To the reader: each result here is what a machine-learned model estimates the named functional would give, not a calculation or measurement. Some random noise has been added.

Entry for the Sn(100)/YF3(010) (β-YF3 structure) junction incorporating 9.0e14 Si atoms per square centimetre (remark: not checked against measurements): ML-predicted r2SCAN separation energy per unit area (after relaxation, impurity kept on the side that minimizes the energy) = 0.30 J/m².
Evaluating the relaxed adhesion energy (work per area to split the interface, minimized over which surface keeps the impurity) for Sn(100) on Ti-ended Mn5Si3-type Ti5Si3(0001) with F at an areal density of 13.2 nm^-2 between them (remark: this method has passed no lab check, and failed one on pairs that react) with ML-predicted r2SCAN+rVV10 gives 0.28 J/m2.
The separation energy per unit area (after relaxation, impurity kept on the side that minimizes the energy) obtained with ML-predicted r2SCAN+rVV10 for the Ag(111)-on-Si-ended V3Si(111) (A15 structure) interface carrying 7.9 atoms of H per square nanometre (remark: this method has passed no lab check, and failed one on pairs that react) is 1.6 J/m2.
The predicted work of separation for the Cr(110)/rock salt-type LiCl(001) interface after the addition of 7.1 atoms of B per square nanometre (remark: this method failed a lab check: a work of adhesion's change between two substrates), using ML-predicted r2SCAN+rVV10, is 0.4 J/m².
For Ag(111) deposited over H at a coverage of 0.40 ML on Fe2P-type Pd2Si(11-21) (remark: not checked against measurements), we find the ML-predicted r2SCAN film-substrate work of separation (including relaxation, with the impurity remaining on the surface where it is more stable) to be 1.6 J/m².
Applied to the interface between Ir(001) and bixbyite-type Y2O3(110) containing 5.1e14 Cr atoms per square centimetre (remark: this method failed a lab check: a work of adhesion's change between two substrates), ML-predicted r2SCAN+rVV10 gives the separation energy per unit area (after relaxation, impurity kept on the side that minimizes the energy) as 2.4 J/m2.
ML-predicted r2SCAN predicts the relaxed adhesion energy (work per area to split the interface, minimized over which surface keeps the impurity) for Pt(001) bonded to Pd-ended delafossite-type PdCoO2(0001) with 3.6 atoms of C per square nanometre in between (remark: not checked against measurements) to be about 3.42 J/m².
Going by ML-predicted r2SCAN+rVV10, the relaxed work of separation (impurity left on the energetically preferred surface) for the In(101)/Al-ended AlB2(0001) (aluminium diboride structure) interface with N at 4.3 atoms per nm² (remark: this method has passed no lab check, and failed one on pairs that react) should be 0.8 J/m2.
This section concerns Ti(0001) bonded to WC-ended ζ-Fe2N-type W2C(110) with a sheet density of 7.5e14 C atoms per cm² in between (remark: this method has passed no lab check, and failed one on pairs that react), whose interfacial work of separation in ML-predicted r2SCAN+rVV10 is 6.9 J/m2.
The table lists the ML-predicted r2SCAN+rVV10 relaxed film-substrate work of separation for C40-type VSi2(11-21) coated with Ag(111), with O at 5.7 atoms per nm² at the boundary (remark: this method has passed no lab check, and failed one on pairs that react) as 0.87 J/m2.
In ML-predicted r2SCAN+rVV10, the film-substrate work of separation (including relaxation, with the impurity remaining on the surface where it is more stable) associated with the Pd(111)/SrSnO3(001) (orthorhombic perovskite structure) boundary decorated with 0.43 ML of O (remark: this method failed a lab check: a work of adhesion's change between two substrates) is 1.2 J/m2.
